# Predictions of a model fitted to DFT for known or invented materials

We ran ML-r2SCAN on monoclinic Ba2 Fe1 (C2/m, monoclinic) and found that its estimated E$_{gap}$ with SO coupling is 0.01 eV. When monoclinic Al1 As1 S3 (C2/m, monoclinic) is calculated with ML-HSE06, the estimated E$_{gap}$ with SO coupling is 2.10 eV. We ran ML-HSE06 on BiAc3O6 (P-3m1) and found that its estimated E$_{gap}$ with SO coupling is 3.19 eV. When trigonal Ba3 Ce1 Np2 O9 (P$\bar{3}$m1, trigonal) is calculated with ML-r2SCAN, the estimated E$_{gap}$ with SO coupling is 0.37 eV. When orthorhombic Ga1 H1 O13 Sn2 Ta2 Ti1 (C222$_{1}$, orthorhombic) is calculated with ML-HSE06, the estimated E$_{gap}$ with SO coupling is 3.96 eV. We ran ML-r²SCAN+rVV10 on orthorhombic Ag2 Nb1 Te4 Tl1 (Pna2$_{1}$, orthorhombic) and found that its estimated E$_{gap}$ with SO coupling is 1.14 eV. When monoclinic Ba3 Li2 Rb2 S10 Sb2 (Pm, monoclinic) is calculated with ML-r²SCAN+rVV10, the estimated E$_{gap}$ with SO coupling is 1.97 eV. When monoclinic Ba1 Br2 In2 O6 Sr3 (Pm, monoclinic) is calculated with ML-HSE06, the estimated E$_{gap}$ with SO coupling is 3.23 eV. We ran ML-r2SCAN on rhombohedral Ba2 Mo6 Sn1 Ta6 (R3m, rhombohedral) and found that its estimated E$_{gap}$ with SO coupling is 0.00 eV. We ran ML-HSE06 on tetragonal F4 Si1 (I4$_{1}$/amd, tetragonal) and found that its estimated E$_{gap}$ with SO coupling is 9.09 eV. We ran ML-r2SCAN on tetragonal In2 Mg1 Pt7 (I4/mmm, tetragonal) and found that its estimated E$_{gap}$ with SO coupling is 0.00 eV. When rhombohedral C$_{20}$H$_{14}$Se$_{2}$ (R$\bar{3}$c, rhombohedral) is calculated with ML-r²SCAN+rVV10, the estimated E$_{gap}$ with SO coupling is 3.20 eV. We ran ML-r²SCAN+rVV10 on SnGa2Te4 (I422) and found that its estimated E$_{gap}$ with SO coupling is 0.45 eV. We ran ML-r2SCAN on monoclinic B3 Rh4 (C2/c, monoclinic) and found that its estimated E$_{gap}$ with SO coupling is 0.00 eV. When tetragonal Ge4 Ir1 Pt3 Y2 (P4mm, tetragonal) is calculated with ML-r2SCAN, the estimated E$_{gap}$ with SO coupling is 0.00 eV. When monoclinic C$_{16}$H$_{17}$NO$_{2}$S (P2$_{1}$, monoclinic) is calculated with ML-HSE06, the estimated E$_{gap}$ with SO coupling is 4.48 eV. We ran ML-HSE06 on tetragonal Ag2 B12 H12 N8 Zn1 (P$\bar{4}$2$_{1}$c, tetragonal) and found that its estimated E$_{gap}$ with SO coupling is 3.77 eV. When triclinic Cs3 O2 Rb3 Se1 (P$\bar{1}$, triclinic) is calculated with ML-r²SCAN+rVV10, the estimated E$_{gap}$ with SO coupling is 1.43 eV. We ran ML-HSE06 on tetragonal Ba2 Ru2 W2 Zn3 (I4/mmm, tetragonal) and found that its estimated E$_{gap}$ with SO coupling is 0.00 eV. When hexagonal Br9 Sc2 Tl3 (P6$_{3}$/mmc, hexagonal) is calculated with ML-HSE06, the estimated E$_{gap}$ with SO coupling is 3.72 eV. When rhombohedral Bi15 Fe1 La16 O48 (R3, rhombohedral) is calculated with ML-B3LYP, the estimated E$_{gap}$ with SO coupling is 3.57 eV. When triclinic K3 Na1 Sn2 Zn2 (P$\bar{1}$, triclinic) is calculated with ML-HSE06, the estimated E$_{gap}$ with SO coupling is 0.64 eV. We ran ML-HSE06 on orthorhombic Cu5 F1 Mg2 Sr5 (Pbam, orthorhombic) and found that its estimated E$_{gap}$ with SO coupling is 0.02 eV. We ran ML-r2SCAN on rhombohedral Co1 Mn1 Ni2 (R$\bar{3}$m, rhombohedral) and found that its estimated E$_{gap}$ with SO coupling is 0.00 eV.